Surrogate-model predictions

With estimated hybrid DFT (HSE06), we obtain for the iron-silicon pair (Fe(Al)–Si(Al)) in wurtzite aluminum nitride in P6_3mc a binding energy of the complex for Fermi energy at mid-gap (positive means attraction) of 0.1 eV.

Calculations on the fluorine-lithium pair (F(i)–Li(i)) in β-gallium oxide in C2/m with ML-estimated hybrid DFT (HSE06) yield a binding energy of the complex for F(i)• + Li(i)• -> (F(i)-Li(i))•• (positive means attraction) of 0 eV.

Calculations on the beryllium-cobalt pair (Be(Ce)–Co(i)) in cubic ceria with ML-predicted hybrid DFT (HSE06) (remark: shallow levels aren't counted) yield an E_CBM - E(−/2−) of 0.23 eV.

With ML-hybrid DFT (HSE06), we obtain for the phosphorus-selenium pair (P(C)–Se(C)) in 4H-silicon carbide (remark: shallow levels aren't counted) an E(+/0) - E_VBM of 3.11 eV.

With ML-predicted hybrid DFT (HSE06), we obtain for interstitial C next to interstitial K in C in Fd-3m a binding energy of the complex for Fermi energy at mid-gap (positive means attraction) of 1.58 eV.

Calculations on the indium-nitrogen pair (In(B)–N(B)) in hexagonal boron nitride with ML-predicted hybrid DFT (HSE06) (remark: shallow levels aren't counted) yield an E(−/2−) - E_VBM of 4.98 eV.

With ML-predicted hybrid DFT (HSE06), we obtain for the vacancy-copper pair (V(O)–Cu(i)) in quartz (silica) in P3_221 a binding energy of the complex for Fermi energy at mid-gap (positive means attraction) of 0.85 eV.

Calculations on the gallium-iron pair (Ga(As)–Fe(i)) in zinc-blende gallium arsenide in F-43m with ML-predicted hybrid DFT (HSE06) yield a binding energy of the complex for Ga(As)′ + Fe(i)• -> (Ga(As)-Fe(i))× (positive means attraction) of 1 eV.

Calculations on S migration by the interstitial mechanism in ZnSe in F-43m (zinc-blende, charge +1) with ML-estimated hybrid DFT (HSE06) yield a migration barrier of 0.76 eV.

Calculations on Sc on Si's site next to Si on N's site in beta-Si3N4 in P63/m with ML-predicted hybrid DFT (HSE06) (remark: shallow levels aren't counted) yield an E(4+/3+) - E_VBM of 0.87 eV.

With ML-hybrid DFT (HSE06), we obtain for the boron-magnesium pair (B(Be)–Mg(Be)) in wurtzite beryllium oxide (remark: shallow levels aren't counted) an E(+/−) - E_VBM of 7.13 eV.

Calculations on Hf(i) diffusion in zinc-blende indium phosphide (q = 0) with ML-estimated DFT (r2SCAN) yield a migration barrier of 1.35 eV.